Learned estimates of DFT results:

When Fe5VZr4 (space group #123) is calculated with ML-r2SCAN, the minimum plasma frequency is 3.1 eV. When Ir2Bi3 (space group P63/mmc) is calculated with ML-r2SCAN, the DOS at E_F is 0.52 per eV per atom.